formula & symmetry & system & method & median phonon MFP for thermal transport [nm] \\
\hline
In$_{8}$SbAs$_{7}$ & F$\bar{4}$3m, #216 & at 300 K & ML-DFT-r2SCAN & 370 \\
HfMnTl$_{2}$Se$_{2}$O$_{9}$ & P$\bar{1}$, #2 & at 300 K & ML-DFT-r2SCAN & 3.02 \\
KV(SeO$_{4}$)$_{2}$ & C2/m, #12 & at 300 K & ML-r2SCAN+U & 1.93 \\
calcium gadolinium oxide Ca$_{2}$Gd$_{2}$O$_{5}$ & C2/m, #12 & at 300 K & ML-DFT-r2SCAN & 30.5 \\
silver magnesium fluoride AgMg$_{2}$F$_{5}$ & Cmcm, #63 & at 300 K & ML-DFT-r2SCAN & 10.6 \\
magnesium yttrium silver telluride MgYAgTe$_{3}$ & Cmcm, #63 & at 300 K & ML-r2SCAN+rVV10 & 13.8 \\
Rb$_{4}$Ac$_{3}$VZn$_{2}$Ge$_{4}$O$_{19}$ & C222$_{1}$, #20 & at 300 K & ML-DFT-r2SCAN & 16.8 \\
Sr3Ca10Mg2Sb10 & P-1 & at 300 K & ML-r2SCAN+rVV10 & 29.5 \\
lanthanum mercury selenide La$_{2}$HgSe$_{4}$ & Fd$\bar{3}$m, #227 & at 300 K & ML-r2SCAN+rVV10 & 10.5 \\
Zr$_{2}$Sb$_{3}$O$_{3}$ & Pm, #6 & at 300 K & ML-r2SCAN+rVV10 & 26.0 \\
ScGaFe2O6 & I-4 & at 300 K & ML-r2SCAN+U & 57 \\
Ba2WO5 & C2 & at 300 K & ML-DFT-r2SCAN & 13.7 \\
Sc2CdS4 & Fd-3m & at 300 K & ML-DFT-r2SCAN & 116 \\
HfGeO$_{4}$ & Amm2, #38 & at 300 K & ML-DFT-r2SCAN & 41 \\
KNiPdF5 & P21/m & at 300 K & ML-r2SCAN+U & 2.82 \\
Ca$_{4}$Pb$_{3}$GeN$_{8}$ & R$\bar{3}$m, #166 & at 300 K & ML-DFT-r2SCAN & 8.3 \\
SrGa2Se4 & P21/m & at 300 K & ML-DFT-r2SCAN & 20.1 \\
Ca$_{2}$B$_{2}$O$_{5}$ & P$\bar{1}$, #2 & at 300 K & ML-DFT-r2SCAN & 21.0 \\
GeSe & Cmc21 & at 300 K & ML-r2SCAN+rVV10 & 23.2 \\
lithium vanadium oxide LiVO$_{3}$ & C2/c, #15 & at 300 K & ML-DFT-r2SCAN & 2.57 \\
NiI2 & P63mc & at 300 K & ML-r2SCAN+U+rVV10 & 20.6 \\
Tl$_{6}$Ge$_{4}$I$_{7}$Br$_{7}$ & Pnma, #62 & at 300 K & ML-r2SCAN+rVV10 & 6.1 \\
Ho3GaO6 & Cmc21 & at 300 K & ML-DFT-r2SCAN & 62 \\
lead palladium oxide Pb$_{2}$Pd$_{3}$O$_{8}$ & R$\bar{3}$m, #166 & at 300 K & ML-DFT-r2SCAN & 40 \\
Ge$_{2}$SeO & P2$_{1}$/m, #11 & at 300 K & ML-r2SCAN+rVV10 & 20.5 \\
BaHgO2 & R-3m & at 300 K & ML-DFT-r2SCAN & 54 \\
calcium molybdenum oxide Ca$_{2}$MoO$_{5}$ & C2, #5 & at 300 K & ML-DFT-r2SCAN & 25.7 \\
MgAlON & Pca21 & at 300 K & ML-DFT-r2SCAN & 131 \\
Rh$_{3}$O$_{2}$F$_{5}$ & R$\bar{3}$m, #166 & at 300 K & ML-DFT-r2SCAN & 89 \\
TaOF$_{3}$ & P2$_{1}$/c, #14 & at 300 K & ML-r2SCAN+rVV10 & 15.3 \\
POCl$_{3}$ & P2$_{1}$/c, #14 & at 300 K & ML-r2SCAN+rVV10 & 6.4 \\
calcium bromide CaBr$_{2}$ & C2/c, #15 & at 300 K & ML-r2SCAN+rVV10 & 9.5 \\